All values below are estimates from a machine-learned model of what the named method would give, not calculations or measurements. Some random noise has been added.

The separation energy per unit area (after relaxation, impurity kept on the side that minimizes the energy) that ML-predicted r²SCAN+rVV10 assigns to C54-type TiSi$_2$(111) covered first with 8.9 atoms/nm² of Cl and then with Ce(111) (remark: this method has passed no lab check, and failed one on pairs that react) is 1.3 J/m².
At the ML-predicted HSE06 level, the binding energy (positive if they attract) (between neutral defects) for the Mg(Ge)-F(Ge) associate in zinc-blende Si0.5Ge0.5 (long-range-ordered alloy) is 2.5 eV.
Checked the ML-predicted r2SCAN segregation energy (final minus initial energy as the dopant leaves the semiconductor interior for the best interface site) for interstitial Cr at the interface between La$_{0.6}$Sc$_{0.4}$O$_{1.5}$ and SiGe(100) (remark: an idealized interface; a learned potential made the glass) and got -0.3 eV.
Turning to an interface holding an amount of H equivalent to 1/2 ML between Rh(111) and Si-terminated La$_2$SiO$_5$(010) (remark: this method failed a lab check: a work of adhesion's change between two substrates), the ML-predicted r²SCAN+rVV10 separation energy per unit area (after relaxation, impurity kept on the side that minimizes the energy) amounts to 0.8 J/m².
Next is an interface between Zr$_5$Ge$_3$ and Ge(111) containing a single B atom replacing Ge (remark: an idealized interface), where ML-predicted r2SCAN puts the segregation energy (minimum dopant energy over interface sites minus its energy within the semiconductor) at -0.5 eV.
If you need the complex binding energy (neutral pair from neutral constituents, positive means attraction) for a zirconium interstitial defect adjacent to an oxygen interstitial defect in diamond-cubic Ge, ML-predicted HSE06 gives 1.2 eV.
Going by ML-predicted HSE06, the binding energy (positive if they attract) (between neutral defects) for an interstitial Ni atom neighboring substitutional C in diamond cubic Si should be 0.4 eV.
